# Approximate values from a learned model for real and hypothetical materials (not calculations)

ML-r2SCAN run on orthorhombic RuSnLi₂F₈ (space group Cmmm, no. 65) finished: hole density of states mass = 21.3 m_e
ML-r²SCAN+U run on orthorhombic VNiO₃ (space group Cmcm, no. 63) finished: hole density of states mass = 12.3 m_e